Surrogate-model predictions

| Crystal | Theory | Remark | Ideal work of separation [J m-2] |
|---|---|---|---|
| P4$_2$/mnm Ti$_2$N(111)/P-3m1 HfTe$_2$(0001) stack | ML-r²SCAN+rVV10 | - | 1.51 |
| P6/mmm TaB$_2$(10-12)/P4/mmm MnGa(001) stack | ML-r²SCAN+rVV10 | - | 4.47 |
| R-3m Sr$_2$NI(10-11)/P-3m1 La$_2$O$_2$S(01-11) stack | ML-r²SCAN+rVV10 | - | 0.53 |
| Au(111)/LaAlO$_3$(10−14) | ML-r²SCAN+rVV10 | this method failed a lab check: a work of adhesion's change between two substrates | 0.78 |
| P4/mmm BaNb$_4$O$_6$(001)/I4/mmm BaO$_2$(110) stack | ML-r²SCAN+rVV10 | this method failed a lab check: work of separation | 1.59 |
| I4/mcm CuAl$_2$(110)/Pm-3m YPt$_3$(110) stack | ML-r²SCAN+rVV10 | - | 4.87 |
| Fm-3m Au(111) on Fd-3m LaRh2(111) | ML-r²SCAN+rVV10 | - | 2.76 |
| Im-3m W(100)/Fm-3m ThN(100) stack | ML-r²SCAN+rVV10 | - | 3.11 |